These calculated values have been blurred a little, so none is exact.

In the case of Immm Li2PdO2(001) on P-3m1 BaMg2Bi2(10-11), the conduction band offset of the film with respect to the substrate from approximate r2SCAN+rVV10 with HSE06 band edges is about -0.41 eV.
Evaluating the conduction band offset of the film with respect to the substrate for Pmn21 Ag3PS4(010) on P21/m PbTi3O7(001) with approximate r2SCAN+rVV10 with HSE06 band edges gives about -0.30 eV.
The approximate r2SCAN+rVV10 with HSE06 band edges number for the conduction band offset of the film with respect to the substrate of P6_3mc ZnO(0001)A on a P6_3/mmc MoSe2(0001) substrate is 0.61 eV.
The approximate r2SCAN+rVV10 with HSE06 band edges data give the conduction band offset of the film with respect to the substrate for I-42d AgInS2(110) on Pm-3m Ca3PN(110) as -0.87 eV.
Using approximate r2SCAN+rVV10 with HSE06 band edges, we find that the conduction band offset of the film with respect to the substrate for R-3m GeSb2Te4(0001) on a F-43m SiC(110) substrate is about -0.88 eV.
Within approximate r2SCAN+rVV10 with HSE06 band edges, the conduction band offset of the film with respect to the substrate for Fm-3m K2SiF6(111) on P63/mmc WSe2(0001) comes to about 4.30 eV.
When Pn-3m Ag2O(110) on a Fm-3m NaI(100) substrate is treated with approximate r2SCAN+rVV10 with HSE06 band edges, the conduction band offset of the film with respect to the substrate is about -2.50 eV.
With the approximate r2SCAN+rVV10 with HSE06 band edges functional, the conduction band offset of the film with respect to the substrate for R-3 CrGeTe3(0001) on a P-3m1 AgScSe2(10-10) substrate works out to -0.29 eV.
Modelling Pbca PdSe2(001) on Pbam PbZrO3(001) with approximate r2SCAN+rVV10 with HSE06 band edges, one finds that the conduction band offset of the film with respect to the substrate is -2.99 eV.
We consider P4/nmm BiOF(001) on a F-43m TiNiSn(100) substrate, for which the approximate r2SCAN+rVV10 with HSE06 band edges conduction band offset of the film with respect to the substrate is 0.6 eV.
The approximate r2SCAN+rVV10 with HSE06 band edges prediction for the conduction band offset of the film with respect to the substrate of Pnma Sb2Se3(101) on a P4/nmm PbClF(001) substrate is -0.7 eV.
Property: conduction band offset of the film with respect to the substrate; system: C2/c SrGa4O7(100) on a P4_2/mnm MgF2(101) substrate; approximate r2SCAN+rVV10 with HSE06 band edges value: about -2.6 eV.
Within approximate r2SCAN+rVV10 with HSE06 band edges, the conduction band offset of the film with respect to the substrate for I4/mcm TlInSe2(211) on a P4_2/mnm GeO2(110) substrate comes to about 0.46 eV.
Result for P4bm Ba2TiSi2O8(100) on P6322 BaAl2O4(10-10), approximate r2SCAN+rVV10 with HSE06 band edges level, conduction band offset of the film with respect to the substrate: about -0.40 eV.
This section concerns Fm-3m HfO2(111) on R3m InSe(0001), whose conduction band offset of the film with respect to the substrate in approximate r2SCAN+rVV10 with HSE06 band edges is about 2.12 eV.
When Pn-3m Ag2O(110) on a Fm-3m NaI(100) substrate is treated with approximate r2SCAN+rVV10 with HSE06 band edges, the conduction band offset of the film with respect to the substrate is about -2.3 eV.
